Estimates for ideal, clean interfaces

1. P(010)/SnO2(100) interface: surrogate r2SCAN+rVV10 work of separation 0.34 J/m²
2. CoSi(100)/MnF2(100) interface: surrogate r2SCAN+rVV10 (remark: this method failed a lab check: work of separation) work of separation 0.67 J/m²
3. Cu3Al(100)/MoSi2(101) interface: surrogate r2SCAN+rVV10 work of separation 3.19 J/m²
4. Ir(111)/tetragonal BaTiO3(100) interface: surrogate r2SCAN+rVV10 (remark: this method failed a lab check: work of separation) work of separation 1.64 J/m²
5. CaI2(0001)/BaS(100) interface: surrogate r2SCAN+rVV10 work of separation 0.21 J/m²
6. Pm-3m YAg(100) on I41/amd TiO2(101): surrogate r2SCAN+rVV10 (remark: this method failed a lab check: work of separation) work of separation 2.98 J/m²
7. Fm-3m Ni(111) on Fd-3m Bi2Ru2O7(111): surrogate r2SCAN+rVV10 work of separation 2.27 J/m²
8. Rh(111) on N-ended TaN(11−21) (ε-TaN structure): surrogate r2SCAN+rVV10 (remark: this method has passed no lab check, and failed one on pairs that react) work of separation 3.52 J/m²